crystal  space group  method  E_f [eV/atom]
Ca2Al2Sn2TeAs6Se9  P3m1  ML-r2SCANh  -0.8
La3MgZn6Te2  Immm  ML-DFT-r2SCAN  -0.7
C12H4Br4O2  P2_1/c  ML-r2SCAN+rVV10  0.0
CaTa2N4  Ama2  ML-r2SCANh  -1.4
BeMnScO4  P-4  ML-HSE06+D3  -2.8
AlAgSi2  P4/nmm  ML-DFT-r2SCAN  0.2
Ni3PdAl4  P4/mmm  ML-DFT-r2SCAN  -0.7
Y6Sc2Si3Ge3  P21/c  ML-DFT-r2SCAN  -0.9
Ni2Ir11CdAs12Bi2  P-3m1  ML-DFT-r2SCAN  -0.3
Ca4AuSb3  P2_1/c  ML-DFT-r2SCAN  -1.1
NaAc3CdO6  R3m  ML-r2SCANh  -2.9
Ta10Si6B  P-31m  ML-DFT-r2SCAN  -0.7
LaYP3  P4/mmm  ML-DFT-r2SCAN  -1.3
HfNb4C4N  I4/mmm  ML-DFT-r2SCAN  -0.9
BiTeAt  P2_1/m  ML-r2SCAN+rVV10  -0.3
MgIn10HgTe16  C2  ML-r2SCAN+rVV10  -0.4